None of the values below was calculated or measured; each is a machine-learned estimate of what the named method would yield. Some random noise has been added.

The entry for the Zn(0001)/β-gallia-type Ga2O3(100) interface after the addition of Ti at 0.50 monolayer coverage (remark: this method failed a lab check: a work of adhesion's change between two substrates) records the ML-estimated r2SCAN+rVV10 relaxed interfacial work of separation as 1.9 J/m².
Density functional theory with ML-estimated r2SCAN+rVV10 puts the work of separation (relaxed separated slabs minus the joined interface, per unit area, with the impurity on its preferred side) for Au(111) deposited over H at an areal density of 11.3 nm^-2 on α-MoB-type WB(112) (remark: this method has passed no lab check, and failed one on pairs that react) at about 1.4 J/m2.
For interstitial Li where CoSi2 (fluorite type) meets Ge(110) (remark: an idealized interface), the ML-estimated r2SCAN dopant segregation energy is -0.74 eV.
Q: What is the ML-estimated HSE06 defect binding energy (pair and separate parts all uncharged, positive means bound) for Re occupying one Zn site directly beside the Ag interstitial in ZnO? A: 0.8 eV.
Density functional theory with ML-estimated HSE06 puts the overall binding energy for a cluster of one Zn and two In substituted next to a vacancy in Ge (Fd-3m) (remark: all defects neutral) at 2.9 eV.
Applied to Sn(100) in contact with C40-type TaSi2(10-11) across an interface containing Mg at 11.7 atoms per nm² (remark: this method has passed no lab check, and failed one on pairs that react), ML-estimated r2SCAN+rVV10 gives the relaxed work of separation as about 1.6 J/m2.
As for a single P3MgV defect in silicon, the total binding energy (fully separated minus clustered, neutral charge states throughout) with ML-estimated HSE06 comes out at about 7.74 eV.
The table lists the ML-estimated HSE06 pair binding energy for Se substituting for O immediately neighbouring Ba at a site normally held by Hf in HfSiO4 (I41/amd) (remark: all defects neutral) as 1.53 eV.
The ML-estimated HSE06 number for the sequential binding energy (energy with which the preformed neutral cluster holds one further neutral interstitial) of germanium containing a single Mo interstitial attached to the vacancy-centred Te4V cluster is 0.86 eV.
The relaxed interfacial work of separation obtained with ML-estimated r2SCAN for the Ag(001)/scheelite-type HfGeO4(001) junction incorporating 3.4 atoms/nm² of N (remark: not checked against measurements) is 0.24 J/m2.
The minimum segregation energy (interface minus semiconductor interior, at the most favourable site) for an interstitial Mn atom at the junction of Be and SiGe(001) (remark: an idealized interface), according to ML-estimated r2SCAN, is -2.52 eV.
For the first-neighbour pair formed by W on the Zn sublattice and one Sc atom in place of a host Zn atom in InGaZnO4, ML-estimated HSE06 gives the binding energy (drop in energy from two distant neutral defects to one neutral pair) as -0.42 eV.
With ML-estimated r2SCAN, the relaxed film-substrate work of separation for Fe(110)/rock salt-type TiN(001) with an amount of Si equivalent to 1/3 ML between film and substrate (remark: not checked against measurements) is about 1.8 J/m2.
ML-estimated HSE06 | one Cl atom in place of a host Ge atom and a single S interstitial in adjacent positions in the germanium lattice | binding energy (drop in energy from two distant neutral defects to one neutral pair) | 2.49 eV
For an overlayer of Au(111) on rock salt-type SrO(001) with Cr at 0.56 monolayer coverage at the buried interface (remark: this method failed a lab check: a work of adhesion's change between two substrates), the ML-estimated r2SCAN+rVV10 relaxed work of separation (impurity left on the energetically preferred surface) is 1.6 J/m2.
ML-estimated HSE06 predicts the neutral binding energy (referenced to the two isolated neutral defects, positive if pairing is favoured) for the first-neighbour pair formed by In at a site normally held by W and one Mg atom in place of a host W atom in monolayer WS2 to be about 1.1 eV.
For reference, the ML-estimated r2SCAN best-site segregation energy (interface minus semiconductor interior) for substitutional Sn placed at the Sc3Si5 (AlB2 type with ordered vacancies)-on-Si(001) interface (remark: an idealized interface) is -0.5 eV.
